Estimated by a model fitted to DFT

| Crystal | Functional | Remark | Result |
|---|---|---|---|
| thallium(0001) on top of sodium chloride (110) | ML-predicted r²SCAN+rVV10 | this method failed a lab check: a work of adhesion's change between two substrates | work of interfacial separation per unit area 0.3 J/m2 |
| MgAu(100)/yttrium disilicate (010) interface | ML-predicted r²SCAN+rVV10 | this method failed a lab check: work of separation | interface separation energy 1.4 J/m2 |
| Mo3Ge(100)/BaNbO3(111) interface | ML-predicted r²SCAN+rVV10 | - | interface separation energy 3.1 J/m2 |
| bismuth telluride (0001)/zirconium dichloride (0001) interface | ML-predicted r²SCAN+rVV10 | - | interface separation energy 0.2 J/m2 |
| C2/c BiVO4(11-1) on F-43m BAs(110) | ML-predicted r²SCAN+rVV10 | - | interface separation energy 1.2 J/m2 |
| Pd2B(010)/indium monosulfide (010) interface | ML-predicted r²SCAN+rVV10 | this method failed a lab check: work of separation | interface separation energy 1.7 J/m2 |
| cobalt aluminide (110) on top of Re-ended rhenium diboride (0001) | ML-predicted r²SCAN+rVV10 | this method has passed no lab check, and failed one on pairs that react | work of interfacial separation per unit area 4.8 J/m2 |
| Ta2Te3(20-1)/Co2MnGa(110) interface | ML-predicted r²SCAN+rVV10 | - | interface separation energy 1.1 J/m2 |
| titanium monoxide (20-1)/Y5Si3(10-10) interface | ML-predicted r²SCAN+rVV10 | - | interface separation energy 1.9 J/m2 |
| titanium aluminide (101) on top of yttrium orthovanadate (100) | ML-predicted r²SCAN+rVV10 | this method failed a lab check: a work of adhesion's change between two substrates | work of interfacial separation per unit area 1.6 J/m2 |
| arsenic telluride (001)/ZnO2H2(010) interface | ML-predicted r²SCAN+rVV10 | - | interface separation energy 0.4 J/m2 |
| calcium zirconate (010)/InGaN2(100) [wurtzite (11-20)] interface | ML-predicted r²SCAN+rVV10 | - | interface separation energy 2.6 J/m2 |